ML estimates (not calculations).

ML-HSE06 hybrid DFT gives Sr6Ni7O9F13 (space group Pc) an estimated energy gap of 1.39 eV.
ML-r2SCAN meta-GGA gives Co$_{2}$ZrSe (space group Cmcm) a plasma energy ħω_p of 2.31 eV.
an ML model of a dielectric-dependent hybrid + spin-orbit coupling gives the β-Al$_{0.75}$In$_{0.5}$Ga$_{0.75}$O$_{3}$/β-Al$_{1.25}$In$_{0.25}$Ga$_{0.5}$O$_{3}$ interface on β-Al$_{0.5}$In$_{0.25}$Ga$_{1.25}$O$_{3}$(010) (remark: this method failed a lab check) a conduction-band edge of β-Al$_{1.25}$In$_{0.25}$Ga$_{0.5}$O$_{3}$ above that of β-Al$_{0.75}$In$_{0.5}$Ga$_{0.75}$O$_{3}$ of 0.77 eV.
ML-r²SCAN with HSE06 band edges predicts that the Au$_{3}$Cu–AlN(10$\bar{1}$0) interface (remark: this method failed a lab check) has a Schottky barrier height for electrons of 3.20 eV.
ML-r²SCAN on a learned potential's paths predicts that Ni vacancy migration in ordered Si$_{1.5}$Ge$_{1.5}$Ni$_{2}$ (space group P4/mmm) (path: the easiest) has a migration energy of 1.46 eV.
ML-r2SCAN meta-GGA predicts that ScZr$_{3}$F$_{15}$ (space group R$\bar{3}$c) has a shear elastic modulus of 58 GPa.
ML-r²SCAN+rVV10 gives SnB$_{2}$Se$_{4}$ (space group P1) an electron effective mass of 0.60 mₑ.
ML-r²SCAN+U predicts that BaMo(BO3)2 (space group R-3) (remark: without LO-TO splitting) has a highest-frequency Γ mode without LO–TO splitting of 1240 cm^-1.
ML-DFT (PBEsol) predicts that the (111) facet of Ti$_{3}$Ga$_{2}$ (space group P4/mbm) has a vacuum work function of 4.22 eV.
ML-r²SCAN on a learned potential's paths gives O migration by the vacancy mechanism in TiGe3O8 (space group Immm) (charge: -2, path: the easiest) a migration energy of 1.42 eV.
ML-r²SCAN+rVV10 with HSE06 band edges predicts that a cubic NaCl(100)/rhombohedral Sb$_{2}$Te$_{3}$(0001) stack has a valence-band edge of NaCl above that of Sb$_{2}$Te$_{3}$ of -2.83 eV.
ML-r²SCAN+rVV10 with HSE06 band edges gives the tetragonal Ta$_{3}$B$_{2}$(110)/TiO$_{2}$(101) [P4$_{2}$/mnm] interface (remark: this method failed a lab check) a Schottky barrier height for electrons of 0.54 eV.